Neural-network predictions for possibly hypothetical materials (not first-principles results).

monoclinic Ba2Br7Dy(102) slab (#14), from the bulk band edges / ML-HSE06 (remark: 4f levels left out) / E_vac − E_VBM: 7.57 eV
Li2(OH)3Cl (P21/m), (001) surface, from the bulk band edges / ML-HSE06 / E_vac − E_VBM: 7.74 eV
cubic ClO4Rb(100) slab (#216), from the bulk band edges / ML-r2SCAN / E_vac − E_VBM: 7.66 eV
cubic Ba2CoNbO6(111) slab (#225), from the bulk band edges / ML-r2SCAN+U / E_vac − E_VBM: 4.69 eV
monoclinic As2O8Pb3(10-2) slab (#14), from the bulk band edges / ML-HSE06 / E_vac − E_VBM: 6.60 eV
MnSiO3 (R-3), (10-14) surface, from the bulk band edges / ML-r2SCAN+U / E_vac − E_VBM: 6.23 eV
cubic RhSnTh(110) slab (#216), from the bulk band edges / ML-HSE06 / E_vac − E_VBM: 3.87 eV
orthorhombic In3O21Sb2TaY6(101) slab (#19), from the bulk band edges / ML-HSE06 / E_vac − E_VBM: 7.33 eV
tetragonal InLiMg6O8(201) slab (#123), from the bulk band edges / ML-HSE06 / E_vac − E_VBM: 5.75 eV
orthorhombic Ca2O6PrV(010) slab (#63), from the bulk band edges / ML-r2SCAN (remark: 4f levels left out) / E_vac − E_VBM: 6.65 eV
triclinic O6Y3Zn(031) slab (#2), from the bulk band edges / ML-HSE06 / E_vac − E_VBM: 6.59 eV
rhombohedral Al3C2N(0001) slab (#166), from the bulk band edges / ML-HSE06 / E_vac − E_VBM: 4.50 eV
triclinic InO10U3(010) slab (#2), from the bulk band edges / ML-HSE06 / E_vac − E_VBM: 6.94 eV
SrBa3F8 (Pm-3m), (111) surface, from the bulk band edges / ML-HSE06 / E_vac − E_VBM: 8.85 eV
MnSn3O8 (R-3m), (0001) surface, from the bulk band edges / ML-r2SCAN+rVV10 / E_vac − E_VBM: 8.62 eV
orthorhombic Al2STe2(102) slab (#59), from the bulk band edges / ML-r2SCAN+rVV10 / E_vac − E_VBM: 6.13 eV